HfMoPt [Imma] | ML-r²SCAN | interband ε2 (1.5 eV) 32.0